crystal, space group, method, first (lowest) plasmon energy [eV]
Os2VSi, Fm-3m, ML-r2SCAN meta-GGA, 22.7
trigonal Sr2NiIr3Ge4, P312, ML-r2SCAN meta-GGA, 15.5
Cr4AlGe, P4/mmm, ML-r2SCAN meta-GGA, 19.0
cubic Y2ZnGa, Fm-3m, ML-r2SCAN meta-GGA, 13.1
rhombohedral BaPd2Zn, R-3m, ML-r2SCAN meta-GGA, 6.9
orthorhombic Ca2ZnIr3, Cccm, ML-r2SCAN meta-GGA, 11.9
hexagonal SmNi2Ga3, P6/mmm, ML-r2SCAN meta-GGA, 14.8
orthorhombic SrCu3Zn2, Cmcm, ML-r2SCAN meta-GGA, 10.5
Mg2AuGa3Al4, P-4m2, ML-r2SCAN meta-GGA, 14.1
La3Zn2Si4, C2/m, ML-r2SCAN meta-GGA, 13.7
monoclinic Sr3Zn2Bi4, C2/m, ML-r²SCAN+rVV10, 11.8
monoclinic MnRh3Sb4, P2_1/c, ML-r²SCAN+rVV10, 18.3
Mg2NbPd4Ru, Fm-3m, ML-r2SCAN meta-GGA, 11.6
tetragonal CuU3S4, I4/mmm, ML-r²SCAN+rVV10, 16.8
rhombohedral Y5SnAs4, R-3m, ML-r²SCAN+rVV10, 15.6
hexagonal Co3Ni3SbPt, P-6m2, ML-r2SCAN meta-GGA, 17.5
Bi2PaCl5, I4/mmm, ML-r²SCAN+rVV10, 3.3
orthorhombic Mn5Na, Cmmm, ML-r2SCAN meta-GGA, 12.2
rhombohedral TiSbO2, R-3m, ML-r²SCAN+U, 5.6
BiCu3Cr4O12, Im-3, ML-r²SCAN+U, 9.2
monoclinic La3Ta3TiIrAu3, C2/c, ML-r2SCAN meta-GGA, 12.9
trigonal Sc2Mn12Al5Zn5, P-3m1, ML-r2SCAN meta-GGA, 15.1
tetragonal BaCa3Y2Ag4, P4/mbm, ML-r2SCAN meta-GGA, 9.3
V2Rh2Cu, P4/mbm, ML-r2SCAN meta-GGA, 10.8